Estimates for ideal, clean interfaces

formula & functional & remark & work of separation [J/m²] \\
\hline
P-3m1 Hf2N2S(0001) on Cmcm CsCuO(110) & ML-estimated r²SCAN+rVV10 & - & 0.4 \\
cubic SrO(100) with a tetragonal Ca$_4$Sb$_2$O(001) overlayer & ML-estimated r²SCAN+rVV10 & - & 0.55 \\
tetragonal HfO$_2$(101) with a hexagonal Li$_3$N(10$\bar{1}$0) overlayer & ML-estimated r²SCAN+rVV10 & - & 0.83 \\
trigonal IrGe$_4$(10$\bar{1}$1) with a hexagonal Zr(10$\bar{1}$1) overlayer & ML-estimated r²SCAN+rVV10 & - & 3.61 \\
F-43m GaAs(110) on R3m MoS2(0001) & ML-estimated r²SCAN+rVV10 & - & 0.26 \\
Fd-3m YPt2(100) on P-4m2 Si3Ge(112) [diamond structure (110)] & ML-estimated r²SCAN+rVV10 & this method failed a lab check: work of separation & 3.04 \\
tetragonal YVO$_4$(100) with a cubic Fe(111) overlayer & ML-estimated r²SCAN+rVV10 & this method failed a lab check: work of separation & 1.6 \\
orthorhombic CaAg(111) with a hexagonal V$_2$AlC(0001) overlayer & ML-estimated r²SCAN+rVV10 & - & 2.49 \\
CaF$_2$(111)/Y(0001) interface & ML-estimated r²SCAN+rVV10 & this method failed a lab check: a work of adhesion's change between two substrates & 0.72 \\
cubic PrHg(100) with a cubic TiN(100) overlayer & ML-estimated r²SCAN+rVV10 & - & 1.69 \\
cubic MnS(100) with a cubic Li$_2$Se(111) overlayer & ML-estimated r²SCAN+rVV10 & - & 0.56 \\
trigonal Ti$_6$O(0001) with a cubic BaMoO$_3$(111) overlayer & ML-estimated r²SCAN+rVV10 & - & 2.98 \\
tetragonal Nb$_{21}$S$_8$(110) with a cubic Ta(110) overlayer & ML-estimated r²SCAN+rVV10 & - & 4.29 \\
orthorhombic SrRuO$_3$(010) with a TaN(10$\bar{1}$0) [P$\bar{6}$m2] overlayer & ML-estimated r²SCAN+rVV10 & - & 2.41 \\
Fm-3m Au(100) on Pnma ZrPtGe(101) & ML-estimated r²SCAN+rVV10 & - & 2.61 \\
Pa-3 CuS2(100) on P-6m2 WN(0001) & ML-estimated r²SCAN+rVV10 & - & 3.69 \\
cubic Cu(100) with a cubic TmIn$_3$(100) overlayer & ML-estimated r²SCAN+rVV10 & - & 2.55 \\
Li$_3$PO$_4$(010)/Bi(0001) interface & ML-estimated r²SCAN+rVV10 & this method failed a lab check: a work of adhesion's change between two substrates & 0.26 \\
NbB(010)/Na(110) interface & ML-estimated r²SCAN+rVV10 & this method has passed no lab check, and failed one on pairs that react & 1.25 \\
Al-terminated Ti$_3$AlC$_2$(0001)/Ir(001) interface & ML-estimated r²SCAN+rVV10 & this method has passed no lab check, and failed one on pairs that react & 5.71 \\
Pm-3m SrHg(100) on I-42d CuPN2(110) & ML-estimated r²SCAN+rVV10 & this method failed a lab check: work of separation & 2.92 \\
Pnma SrRuO3(010) on F-43m BeTe(110) & ML-estimated r²SCAN+rVV10 & this method failed a lab check: work of separation & 0.86 \\
hexagonal La$_{10}$Si$_8$O$_3$(10$\bar{1}$0) with a tetragonal PdHg(101) overlayer & ML-estimated r²SCAN+rVV10 & - & 2.14 \\
tetragonal KAlF$_4$(001) with a hexagonal C(0001) overlayer & ML-estimated r²SCAN+rVV10 & this method failed a lab check: work of separation & 0.16 \\
cubic Ni(100) with an orthorhombic CrB(021) overlayer & ML-estimated r²SCAN+rVV10 & - & 6.05 \\
Fm-3m TiC(100) on P6/mmm YB2(10-11) & ML-estimated r²SCAN+rVV10 & - & 2.76 \\
hexagonal PtSn(10$\bar{1}$0) with a hexagonal MoP(10$\bar{1}$0) overlayer & ML-estimated r²SCAN+rVV10 & - & 1.5 \\
hexagonal AgAlO$_2$(10$\bar{1}$0) with a tetragonal InGaAs$_2$(100) [zincblende (110)] overlayer & ML-estimated r²SCAN+rVV10 & - & 0.68 \\
Pm-3m RuAl(100) on Fd-3m LaRh2(111) & ML-estimated r²SCAN+rVV10 & - & 3.67 \\
tetragonal HfSiO$_4$(101) with a cubic NiSi$_2$(111) overlayer & ML-estimated r²SCAN+rVV10 & this method failed a lab check: work of separation & 1.02 \\
orthorhombic AgCd$_2$GaS$_4$(100) with a tetragonal OsAl$_2$(001) overlayer & ML-estimated r²SCAN+rVV10 & - & 1.5 \\
tetragonal Cu$_2$S(102) with a cubic PtIn$_2$(111) overlayer & ML-estimated r²SCAN+rVV10 & this method failed a lab check: work of separation & 1.07 \\